A fitted model's guesses (not calculations)

Within ML-r²SCAN shifted to the HSE06 gap, Cu2BiPbF11 [No. 2] is found to have a birefringence at long wavelengths of 0.07.